Within ML-r2SCAN, orthorhombic Pd5Hg9AlScDy3 (Pmm2) (remark: 4f levels left out) is found to have a predicted band gap of 0.0 eV. monoclinic Ag6Mg5Zn (P2/m) was studied in ML-r2SCAN, where its predicted band gap equals 0.0 eV. orthorhombic Cr14PtTa (Cmmm) was studied in ML-r2SCAN, where its predicted band gap equals 0.0 eV. rhombohedral Ag2Sr4BaF12 (R-3m) was studied in ML-r2SCAN, where its predicted band gap equals 3.2 eV.